glassy tantalum tin gallium oxide (Sn/(Ta+Sn+Ga) = 0.35, Ga/(Ta+Sn+Ga) = 0.1)
functional: ML-r²SCAN+rVV10
remark: a learned potential made the glass
energy of formation from the elements: -2.52 eV per atom

NiIrP6 in C2/m
functional: ML-DFT (r2SCAN)
ΔHf: -0.46 eV per atom

monolayer arsenene on Ga(010)
functional: ML-r²SCAN+rVV10
unrelaxed interfacial cleavage energy: 0.92 J/m2

amorphous P88H12 at 2.559 g/cm³
functional: ML-r²SCAN+rVV10
remark: a learned potential made the glass
Young's modulus: 92 GPa